Machine-learning estimates, not calculations

ML-r²SCAN+rVV10 predicts that tetragonal ZnGeP2(110) covered by cubic LaSe(100) (remark: this method failed a lab check: work of separation) has a work of separation of 1.54 J/m².
ML-r²SCAN+rVV10 predicts that Sr(001) in contact with antifluorite-structured Na2O(110) (remark: this method failed a lab check: a work of adhesion's change between two substrates) has a work of separation of 0.98 J/m².
ML-r²SCAN+rVV10 predicts that cubic Li3Sb(110) covered by monoclinic PrCuS2(001) has a work of separation of 0.83 J/m².
ML-r²SCAN+rVV10 predicts that tetragonal SrHCl(001) covered by cubic RuAl(100) (remark: this method failed a lab check: work of separation) has a work of separation of 1.06 J/m².